Machine-learning estimates, not calculations

Within estimated r2SCAN+rVV10, R-3m Bi(0001) on R-3m RbErS2(0001) (remark: this method failed a lab check: work of separation) is found to have a work of separation per unit area of 0.22 J/m^2.

Within estimated r2SCAN+rVV10, Ca2Sn(100) [Pnma] covered by Zr9S2(001) [I41/amd] (remark: this method failed a lab check: work of separation) is found to have a work of separation per unit area of 1.96 J/m^2.

Pnma Ir2Si(100) on P6/mmm SrPd5(0001) was studied in estimated r2SCAN+rVV10, where its work of separation per unit area equals 3.74 J/m^2.

Within estimated r2SCAN+rVV10, LaCuO3(11-20) [R-3c] covered by CoPt(101) [P4/mmm] is found to have a work of separation per unit area of 2.31 J/m^2.